1. HoAs (100) [Fm-3m] on an AgCd2GaS4 (100) [Pmn21] substrate: ML-r2SCAN+rVV10 with HSE06 band edges (remark: this method failed a lab check; 4f levels left out) electron Schottky barrier 0.64 eV
2. K4YNp3O12 (P21/c): ML-r2SCAN electronic dielectric permittivity ε_el (r2SCAN meta-GGA) 4.42
3. Ge27Sb21Se40Te12 glass: an ML model of a learned potential mass density (ρ) 5.07 g/cm³
4. Pb (110)/monolayer ZrNCl contact: ML-r2SCAN+rVV10 with HSE06 band edges (remark: this method failed a lab check) electron Schottky barrier 0.13 eV
5. LaCoHfN (P4/nmm, No. 129), (111)-oriented surface: ML-RPBE DFT-RPBE adsorption energy E_ads of H -0.79 eV
6. Ra6Ba7H26 (P1): ML-HSE06 predicted bandgap 3.10 eV
7. Pm-3n V3Sn(100) on R-3 BaSnF6(01-12): ML-r2SCAN+rVV10 (remark: this method failed a lab check) work of separation 1.95 J/m²
8. Hg2Ge2AsP3 (C2), C on As's site: ML-HSE06 (remark: further charges may be stable) acceptor ionization energy (0/-) 0.01 eV
9. KAu3In4 (Pnma): ML-r2SCAN B_0 50.0 GPa
10. film of Ga (010) on CaF2 (110): ML-r2SCAN+rVV10 with HSE06 band edges electron Schottky barrier 4.18 eV
11. PtAlSi (F-43m, No. 216): ML-r2SCAN plasma frequency 7.40 eV
12. Ag2CdSiTe3Se (Cm), (010) surface: ML-RPBE DFT-RPBE adsorption energy E_ads of H 0.85 eV
13. Be12Cd4Te15Se (R3m, No. 160): ML-HSEsol predicted bandgap 2.38 eV
14. Cu (111)/monolayer TiS3 contact: ML-r2SCAN+rVV10 W_ad (unrelaxed) 1.35 J/m²
15. Si0.09375Ge0.90625/Si0.875Ge0.125 on Si0.1875Ge0.8125(001): ML-HSE06 + SOC (remark: this method failed a lab check) VBM of Si0.09375Ge0.90625 relative to Si0.875Ge0.125 0.46 eV
16. Se (R-3), (0001) surface, from the bulk band edges: ML-HSE06 E_vac − E_VBM 5.46 eV
17. Ga4SiC4 (Pmmn, No. 59): ML-r2SCAN electronic dielectric permittivity ε_el (r2SCAN meta-GGA) 8.3
18. Sn2Au2Sb (Pm, No. 6): ML-r2SCAN shear elastic modulus 19.3 GPa
19. Zr6Sc6NbV4N9O8 (Pm): ML-r2SCAN predicted bandgap 0.00 eV
20. Ba2Al5Pb3 (P-4m2): ML-r2SCAN B_0 45.7 GPa
21. BeSi3B21P3 (Pm, No. 6), at 300 K: ML-r2SCAN κ_L (isotopically pure) 66 W/mK
22. KMnFeO4 (P-1): ML-r2SCAN+U formation energy per atom -1.84 eV atom⁻¹
23. LaSn3 (100) [Pm-3m] on a MgAs4 (101) [P41212] substrate: ML-r2SCAN+rVV10 with HSE06 band edges (remark: this method failed a lab check) electron Schottky barrier 0.60 eV
24. YB12 (100) [Fm-3m] on an AgGaSe2 (103) [I-42d] substrate: ML-r2SCAN+rVV10 with HSE06 band edges (remark: this method failed a lab check) electron Schottky barrier 0.38 eV
25. Tb2PdCa (Fm-3m, No. 225), (110)-oriented surface: ML-r2SCAN WF 2.98 eV
26. Ca6As2NS (P21/c, No. 14), neutral V_N, N-rich: ML-r2SCAN ΔE_f 3.20 eV
27. GaAs (110) with a Zr overlayer: ML-r2SCAN areal energy density of the interface -1.67 J/m²
28. Rb2O (100) [Fm-3m]/GaN (10-10) [P63mc] heterostructure: ML-r2SCAN+rVV10 with HSE06 band edges VBM of Rb2O relative to GaN 2.19 eV
29. BaHgTi2N4 (P-3, No. 147): ML-r2SCAN formation energy per atom -1.06 eV atom⁻¹
30. Ni5Sn3 (P21/m, No. 11): ML-r2SCAN plasma frequency 3.64 eV
31. Ga2AsSb (001) with a HfN overlayer: ML-r2SCAN areal energy density of the interface 1.09 J/m²
32. lanthanum vanadate (I41/amd, No. 141), (001)-oriented surface, from the bulk band edges: ML-HSE06 E_vac − E_VBM 8.27 eV